Surrogate-model predictions

{"compound": "film of NiB(110) [Cmcm] on TbZn(100) [Pm-3m]", "method": "estimated r²SCAN+rVV10", "interfacial work of separation [J/m²]": 3.69}
{"compound": "film of In(110) [I4/mmm] on ScAl3(110) [Pm-3m]", "method": "estimated r²SCAN+rVV10", "interfacial work of separation [J/m²]": 1.84}
{"compound": "film of Pt(110) [Fm-3m] on Sr3Sn2O7(100) [Cmcm]", "method": "estimated r²SCAN+rVV10", "remark": "this method failed a lab check: work of separation", "interfacial work of separation [J/m²]": 1.42}
{"compound": "Pm-3m BaMoO3(110) on Pnma Sb2Se3(100)", "method": "estimated r²SCAN+rVV10", "remark": "this method failed a lab check: work of separation", "interfacial work of separation [J/m²]": 0.81}